ML-r2SCAN+U+rVV10 gives V₃Cu₂Ge₃O₁₄ (P1) a bulk modulus of 131 GPa.